In0.8125Ga0.1875As0.3125P0.6875/In0.4375Al0.5625As on InP(001)
functional: ML-HSE06 with spin–orbit coupling
remark: this method failed a lab check
electron barrier from the first layer into the second: 0.4 eV

In0.1875Al0.1875Ga0.625As0.3125Sb0.6875/In0.3125Al0.375Ga0.3125As0.3125Sb0.6875 interface, (001) orientation, at the in-plane lattice constant of GaSb
functional: ML-HSE06 with spin–orbit coupling
remark: this method failed a lab check
electron barrier from the first layer into the second: 0.2 eV

AlAs0.0625Sb0.9375/In0.3125Al0.6875As0.5625Sb0.4375 on In0.875Al0.125As(001)
functional: ML-HSE06 with spin–orbit coupling
remark: this method failed a lab check
electron barrier from the first layer into the second: -0.2 eV

Zn0.75Cd0.25Te/In0.8125Al0.0625Ga0.125As on GaSb(001)
functional: ML-HSE06 with spin–orbit coupling
remark: this method failed a lab check
electron barrier from the first layer into the second: -1.3 eV

In0.1875Al0.5625Ga0.25As0.9375Sb0.0625/ZnSe interface, (001) orientation, at the in-plane lattice constant of GaAs
functional: ML-HSE06 with spin–orbit coupling
remark: this method failed a lab check
electron barrier from the first layer into the second: -0.2 eV

Ge0.21875Si0.78125/Cd0.4375Mg0.5625S0.8125Se0.1875 interface, (001) orientation, at the in-plane lattice constant of Si0.125Ge0.875
functional: ML-HSE06 with spin–orbit coupling
remark: this method failed a lab check
electron barrier from the first layer into the second: 0.3 eV

InAs/Hg0.125Cd0.875Se0.0625Te0.9375 interface, (001) orientation, at the in-plane lattice constant of In0.9375Al0.0625As
functional: ML-HSE06 with spin–orbit coupling
remark: this method failed a lab check
electron barrier from the first layer into the second: 0.8 eV

In0.3125Al0.6875As0.375P0.625/AlAs interface, (110) orientation, at the in-plane lattice constant of GaAs
functional: ML-HSE06 with spin–orbit coupling
remark: this method failed a lab check
electron barrier from the first layer into the second: 0.0 eV

Ga0.3125Al0.6875Sb/Ga0.6875In0.3125Sb interface, (110) orientation, at the in-plane lattice constant of GaSb
functional: ML-HSE06 with spin–orbit coupling
remark: this method failed a lab check
electron barrier from the first layer into the second: -0.5 eV

GaN/In0.125Al0.5Ga0.375N interface, (0001) orientation, at the in-plane lattice constant of ZnO
functional: ML-HSE06 with spin–orbit coupling
remark: this method failed a lab check
electron barrier from the first layer into the second: 0.2 eV

Al0.3125Ga0.6875As/InAs0.1875P0.8125 on AlAs0.5P0.5(110)
functional: ML-HSE06 with spin–orbit coupling
remark: this method failed a lab check
electron barrier from the first layer into the second: -0.6 eV

Ga0.6875In0.3125Sb/Al0.75In0.25Sb interface, (001) orientation, at the in-plane lattice constant of GaP0.0625Sb0.9375
functional: ML-HSE06 with spin–orbit coupling
remark: this method failed a lab check
electron barrier from the first layer into the second: 0.5 eV

InP0.8125As0.1875/Al0.25Ga0.75As0.3125Sb0.6875 interface, (110) orientation, at the in-plane lattice constant of GaAs
functional: ML-HSE06 with spin–orbit coupling
remark: this method failed a lab check
electron barrier from the first layer into the second: 0.3 eV

Cd0.125Zn0.875Se/Zn0.875Hg0.125Se interface, (110) orientation, at the in-plane lattice constant of Hg0.5Mg0.5S
functional: ML-HSE06 with spin–orbit coupling
remark: this method failed a lab check
electron barrier from the first layer into the second: -0.1 eV

In0.125Al0.3125Ga0.5625As/GaSb0.0625P0.9375 interface, (001) orientation, at the in-plane lattice constant of In0.275Al0.725As
functional: ML-HSE06 with spin–orbit coupling
remark: this method failed a lab check
electron barrier from the first layer into the second: -0.1 eV

Al0.5625Ga0.4375P/AlP0.375Sb0.625 on In0.8125Ga0.1875P(001)
functional: ML-HSE06 with spin–orbit coupling
remark: this method failed a lab check
electron barrier from the first layer into the second: 0.4 eV